Approximate values from a learned model (not calculations).

orthorhombic CaRh2Sb2 in Pnma | ML-r2SCAN+rVV10 | DOS(EF): 0.45 per eV per atom
tetragonal ScPdAgAu in I-4m2 | ML-r²SCAN | DOS(EF): 0.39 per eV per atom
Ni3S4 in R-3m | ML-rev-vdW-DF2 | DOS(EF): 0.41 per eV per atom
hexagonal Ca3PdNd3Bi2 in P-62m | ML-r2SCAN+rVV10 | DOS(EF): 0.52 per eV per atom
monoclinic PuNpBiBAu5O6 in P2/m | ML-r2SCAN+U | DOS(EF): 0.15 per eV per atom
trigonal ScTiW2C4 in P-3m1 | ML-r²SCAN | DOS(EF): 0.36 per eV per atom
orthorhombic LuMg2In3Fe2Ni in Pmmn | ML-DFT-LDA | DOS(EF): 0.58 per eV per atom
orthorhombic Ca6CoAg5 in Cmmm | ML-r²SCAN | DOS(EF): 0.6 per eV per atom
Mg32MnNi16Sn15 in Fmm2 | ML-GGA-PBEsol | DOS(EF): 0.30 per eV per atom
Ca2BIr2 in Immm | ML-r²SCAN | DOS(EF): 0.33 per eV per atom
tetragonal LaY2Cu in P4/mmm | ML-r²SCAN | DOS(EF): 1.0 per eV per atom
hexagonal YMgZn in P-62m | ML-r²SCAN | DOS(EF): 0.7 per eV per atom
Y2FeRhSn4 in Amm2 | ML-r²SCAN | DOS(EF): 0.41 per eV per atom
monoclinic Ca3V4Sn4 in C2/m | ML-r²SCAN | DOS(EF): 0.38 per eV per atom
cubic La3Pd3N4 in I-43d | ML-r²SCAN | DOS(EF): 0.59 per eV per atom
hexagonal Zr6ZnN2 in P-62m | ML-r²SCAN | DOS(EF): 0.7 per eV per atom
tetragonal Al2Zn7Ga14Au in I-4m2 | ML-r²SCAN | DOS(EF): 0.29 per eV per atom
tetragonal HfPd2Si2 in P4/nmm | ML-r²SCAN | DOS(EF): 0.34 per eV per atom
hexagonal CsFeTa2S6 in P-62m | ML-r²SCAN | DOS(EF): 0.28 per eV per atom
orthorhombic Ga2GeSb2 in Pmn2_1 | ML-r2SCAN+rVV10 | DOS(EF): 0.024 per eV per atom
PdCu5Zn6 in C2 | ML-r²SCAN | DOS(EF): 0.27 per eV per atom
orthorhombic Ca3AuZn in Cmcm | ML-r²SCAN | DOS(EF): 0.7 per eV per atom
Ta44PtB90 in Cmmm | ML-GGA-PBEsol | DOS(EF): 0.25 per eV per atom
rhombohedral YZr3N3 in R-3m | ML-r²SCAN | DOS(EF): 0.42 per eV per atom
hexagonal Ba9Na3YbIn27Os8 in P6/mmm | ML-r2SCAN+rVV10 | DOS(EF): 0.55 per eV per atom
orthorhombic Ca2Hf3Ge4 in Pnma | ML-r²SCAN | DOS(EF): 0.38 per eV per atom
cubic CsPdPu2Se4 in I-43m | ML-r²SCAN | DOS(EF): 0.7 per eV per atom
tetragonal Ba2MgIn4Cu3 in P-4m2 | ML-r2SCAN+rVV10 | DOS(EF): 0.59 per eV per atom
Au3(PF6)F6 in Im-3m | ML-r²SCAN | DOS(EF): 0.29 per eV per atom
orthorhombic Ba6Sr5Ga9Cu6Ir4 in Cmmm | ML-r²SCAN | DOS(EF): 0.54 per eV per atom
Th2PdPt3 in Fmmm | ML-r2SCAN+rVV10 | DOS(EF): 0.52 per eV per atom
Ra3ThHg4 in P4/mmm | ML-GGA-PBEsol | DOS(EF): 0.8 per eV per atom